Predictions of a model fitted to DFT for possibly hypothetical materials.

amorphous H41C30Si20O9 at 2.309 g/cm³ by ML-r²SCAN (remark: a learned potential made the glass) => static dielectric constant 5.97
Ba2O3Sr (space group Immm), substitutional F on the O site (F_{O}) by ML-r²SCAN with HSE06 band edges (remark: further charges may be stable) => (+1/0) charge transition level above the VBM 3.54 eV